ML-r²SCAN gives the Rb–Lu exchange defect in Nb2LuRb3O8 [P-3m1] (charge: 0) a formation energy of a close antisite pair of 3.04 eV.

ML-r2SCAN+rVV10 predicts that the Co–Al exchange defect in AlCoNd3S7 [P63] (charge: 0) has a formation energy of a close antisite pair of 0.91 eV.

ML-r²SCAN predicts that the Sm–Hf exchange defect in Hf3Sm2O9 [P63/m] (charge: 0) has a formation energy of a close antisite pair of 1.83 eV.

ML-r²SCAN gives the Nb–Pd exchange defect in AuPd2Nb [Pm] (charge: 0) a formation energy of a close antisite pair of 1.24 eV.

ML-r²SCAN predicts that the Te–Se exchange defect in Sc2Se2Te [C2/m] (charge: 0) has a formation energy of a close antisite pair of 0.14 eV.

ML-r²SCAN gives the Ge–Hf exchange defect in HfSrGeO5 [P21/c] (charge: 0) a formation energy of a close antisite pair of 1.93 eV.

ML-r²SCAN predicts that B and Be on each other's sites in Fe5BeB2 [I4/mcm] (charge: 0) has a formation energy of a close antisite pair of 0.78 eV.

ML-r²SCAN gives Hf and Ti on each other's sites in Hf3TiO8 [P1] (charge: 0) a formation energy of a close antisite pair of -0.08 eV.

ML-r²SCAN predicts that the Sn–Cu exchange defect in CuSnP2O7 [P21/c] (charge: 0) has a formation energy of a close antisite pair of 1.87 eV.

ML-r²SCAN predicts that the Nb–Sn exchange defect in half-Heusler SnRhNb (charge: 0) has a formation energy of a close antisite pair of 2.76 eV.

ML-r2SCAN+rVV10 predicts that the Au–Te exchange defect in Au2GeTe3 [Cmc21] (charge: 0) has a formation energy of a close antisite pair of 1.44 eV.

ML-r²SCAN gives Rh and Ba on each other's sites in BaRhGa4 [Pmma] (charge: 0) a formation energy of a close antisite pair of 3.74 eV.

ML-r²SCAN predicts that the W–Sn exchange defect in W2SnO8 [P213] (charge: 0) has a formation energy of a close antisite pair of 2.73 eV.

ML-r²SCAN gives the S–Nb exchange defect in Nb2S5 [P21/m] (charge: 0) a formation energy of a close antisite pair of 3.57 eV.

ML-r²SCAN gives the Ge–Pd exchange defect in Pd4Y3Ge4 [Immm] (charge: 0) a formation energy of a close antisite pair of 1.01 eV.

ML-r²SCAN predicts that the B–Cu exchange defect in NiCuIn4B4O14 [R-3] (charge: 0) has a formation energy of a close antisite pair of 2.95 eV.

ML-r²SCAN gives Fe and Se on each other's sites in FeSe2 [Cmcm] (charge: 0) a formation energy of a close antisite pair of 3.56 eV.

ML-r²SCAN gives the Cu–Sr exchange defect in Cu2Sr [I4/mmm] (charge: 0) a formation energy of a close antisite pair of 3.18 eV.

ML-r²SCAN gives Cu and Sr on each other's sites in Sr4CuO5 [Immm] (charge: 0) a formation energy of a close antisite pair of 2.70 eV.

ML-r²SCAN gives the Pd–Ti exchange defect in PdTi3S3O3 [P-1] (charge: 0) a formation energy of a close antisite pair of 1.67 eV.

ML-r²SCAN predicts that Ba and Nb on each other's sites in Ba2Nb5O9 [P4/mmm] (charge: 0) has a formation energy of a close antisite pair of 7.75 eV.

ML-r²SCAN gives the Pt–Pd exchange defect in Pd3Pt [Pm-3m] (charge: 0) a formation energy of a close antisite pair of 0.25 eV.

ML-r2SCAN+rVV10 gives the Sb–Te exchange defect in SbTe2 [P21/m] (charge: 0) a formation energy of a close antisite pair of 0.49 eV.

ML-r²SCAN gives the Si–Ti exchange defect in Ti6Sr15Si5Ge21 [Pnma] (charge: 0) a formation energy of a close antisite pair of 1.75 eV.

ML-r2SCAN+rVV10 predicts that Eu and Te on each other's sites in Eu4Te12Ir6S3 [P-3m1] (charge: 0) has a formation energy of a close antisite pair of 3.04 eV.

ML-r²SCAN predicts that the Mg–In exchange defect in In7FeMg8F40 [C2] (charge: 0) has a formation energy of a close antisite pair of 0.34 eV.

ML-r²SCAN gives the Ge–Rh exchange defect in Rh2CaGe2 [I4/mmm] (charge: 0) a formation energy of a close antisite pair of 3.39 eV.

ML-r²SCAN gives the Ir–Sn exchange defect in SnIrTa [P-62c] (charge: 0) a formation energy of a close antisite pair of 3.03 eV.

ML-r²SCAN gives the Hf–Ti exchange defect in ordered BaHf0.125Ti0.875S3 [I4mm] (charge: 0) a formation energy of a close antisite pair of -0.13 eV.

ML-r²SCAN predicts that the Ra–Tm exchange defect in Tm2RaO4 [Cm] (charge: 0) has a formation energy of a close antisite pair of 2.00 eV.

ML-r²SCAN gives the Cu–Ge exchange defect in Cu2YGe2 [I4/mmm] (charge: 0) a formation energy of a close antisite pair of 1.57 eV.

ML-r²SCAN gives Li and Te on each other's sites in LiTe2 [Pa-3] (charge: 0) a formation energy of a close antisite pair of 1.50 eV.